Machine-learning estimates for materials that may not exist (not first-principles results)

the ZnMgSe (Zn content 75%)–gallium arsenide heterointerface, pseudomorphic on GaAs(001) was studied in ML-HSE06 + spin-orbit coupling (remark: this method failed a lab check), where its conduction band lineup (second layer measured from the first layer) equals -0.1 eV.
non-crystalline BiGeWOx (Bi:Ge:W = 64:28:8) was studied in ML-r2SCAN+rVV10 (remark: a learned potential made the glass), where its formation energy relative to the pure elements equals -1.6 eV per atom.
Within ML-r2SCAN+rVV10, the (100) intermetallic CaPd₂In₂ surface (space group Pmmn, No. 59) is found to have a workfunction of 3.8 eV.
Ba3HfCuO6 (space group P212121) was studied in ML-r²SCAN (remark: without LO-TO splitting), where its maximum zone-center phonon frequency (no LO-TO splitting) equals 643 cm-1.
TlTiTaO5 (space group Pnma) was studied in ML-r2SCAN+U, where its B_0 equals 73 GPa.
cerium(111) on a BaO-terminated barium zirconate (001) substrate was studied in ML-r2SCAN+rVV10 with HSE06 band edges, where its n-type Schottky barrier equals 0.5 eV.
Cr₂Al₂FeMgO₈ (space group Pmmm, No. 47) was studied in ML-r²SCAN, where its ΔE_f equals -2.7 eV per atom.
C on N's site in NaPO3NH3 (space group P63) was studied in ML-r2SCAN with HSE06 band edges (remark: further charges may be stable), where its (0/-) CTL above the VBM equals 2.7 eV.
The (010) surface of BaScAlO4 (space group Pca21) was studied in ML-r²SCAN, where its E_surf equals 1.0 J/m^2.
Mn4Al6V7Fe9Ir6 (space group R3m) was studied in ML-r²SCAN, where its B_0 equals 179 GPa.
K₃LuAs₂O₈ (space group P2₁/m, No. 11) was studied in ML-r²SCAN (remark: without LO-TO splitting), where its maximum zone-center phonon frequency (no LO-TO splitting) equals 904 cm-1.
Zn2Ge2As3P (space group C2) (at 300 K) was studied in ML-r²SCAN, where its lattice thermal conductivity κ_pure of isotopically pure material equals 21 W/(m·K).
Sc₃Ga₂Ge₂ (scandium gallium germanide) (space group C2/m, No. 12) was studied in ML-r²SCAN, where its shear modulus equals 56 GPa.
Within ML-r2SCAN+rVV10, amorphous Zn95S5 oxide (remark: a learned potential made the glass) is found to have a formation energy relative to the pure elements of -1.6 eV per atom.
the GaAsP (P content 37.5%)–Si₀.₄₆₈₇₅Ge₀.₄₀₆₂₅Sn₀.₁₂₅ heterointerface, pseudomorphic on Ge(110) was studied in ML-HSE06 + spin-orbit coupling (remark: this method failed a lab check), where its conduction band lineup (second layer measured from the first layer) equals -0.3 eV.
non-crystalline Ge–Si–Te–Se (10 at.% Ge, 38 at.% Si, 36 at.% Te and 16 at.% Se) was studied in ML-HSE06 (remark: a learned potential made the glass), where its estimated band gap (tail states excluded) equals 1.8 eV.
Within ML-r2SCAN, quasi-harmonic to first order, ScNb₂C₂ (scandium niobium carbide) (space group R3̄m, No. 166) is found to have an average linear CTE at 300 K (r2SCAN) of 5 10⁻⁶/K.
BeCu in contact with gallium arsenide (110) was studied in ML-r2SCAN with HSE06 band edges (remark: this method failed a lab check), where its n-type Schottky barrier equals 0.6 eV.
Within ML-r2SCAN with HSE06 band edges, C on P's site in Ga8As7P (space group F-43m) (in the growth that favours it most) (remark: further charges may be stable) is found to have a defect formation enthalpy with the Fermi energy at midgap of 1.4 eV.
The (111) surface of TiAl3 (space group I4/mmm) was studied in ML-r²SCAN, where its workfunction equals 4.3 eV.
C14H15BrN2O4 (space group P21) was studied in ML-r2SCAN+rVV10 (remark: without LO-TO splitting), where its maximum zone-center phonon frequency (no LO-TO splitting) equals 3276 cm-1.
A neutral missing magnesium atom in La₄Mg₃S₈ (lanthanum magnesium sulfide) (space group I4/mmm, No. 139) (Mg-rich) was studied in ML-r2SCAN+U, where its defect formation enthalpy ΔH_f equals 0.7 eV.
the (211) LaTeCl surface (space group P4/nmm, No. 129) was studied in ML-r2SCAN+rVV10, where its valence band maximum below the vacuum level equals 5.1 eV.
SnAg₂SrSe₂S₂ (space group C2, No. 5) was studied in ML-r²SCAN, where its B_0 equals 39 GPa.
Within ML-RPBE, the (111) intermetallic Ir₂TaGa surface (space group Fm3̄m, No. 225) is found to have a RPBE-calculated hydrogen adsorption energy ΔE_H* of -0.3 eV.
Mn9Si3Au44 (space group R3m) was studied in ML-HSE06, where its estimated VBM–CBM gap equals 0.0 eV.
A (105) slab of BaMg₂O₂ (barium magnesium oxide) (space group I4/mmm, No. 139) was studied in ML-r²SCAN, where its S adsorption energy (r2SCAN) equals -2.8 eV.
Within ML-r2SCAN+rVV10, the tantalum diselenide/1L molybdenum ditelluride contact is found to have a W_ad (unrelaxed) of 0.3 J/m^2.
Within ML-r²SCAN, CdBe₃S₄ (cadmium beryllium sulfide) (space group R3m, No. 160) is found to have an estimated VBM–CBM gap of 2.5 eV.
Within ML-r2SCAN+rVV10 with HSE06 band edges, CaAg(010) on top of cubic zirconia(111) (remark: this method failed a lab check) is found to have an n-type Schottky barrier of 0.4 eV.
Within ML-r2SCAN+rVV10, the (101̄7) Sc₈CAs₃S₃ surface (space group R3̄m, No. 166) is found to have a workfunction of 3.4 eV.
Within ML-HSE06 + spin-orbit coupling, the aluminum arsenide–SiGe (Ge content 3.125%) heterointerface, pseudomorphic on GaAs(110) (remark: this method failed a lab check) is found to have a valence band lineup (first layer measured from the second layer) of -0.5 eV.